Properties predicted by machine learning for known or invented materials:

Crystal  Symmetry  Functional  Remark  Result
Sn3AgBi(105) surface  I4mm  ML-r2SCAN+rVV10  -  surface formation energy 0.54 J/m2
SnB2O4(0001) surface  R-3  ML-r2SCAN  -  IP 5.39 eV
hexagonal AuSn(0001)/monoclinic La2Si2O7(001) stack  -  ML-r2SCAN+rVV10 with HSE06 band edges  this method failed a lab check  barrier height Φ_Bn 3.23 eV
TiB2O5  Amm2  ML-HSE06  -  high-frequency dielectric constant ε_∞ 3.20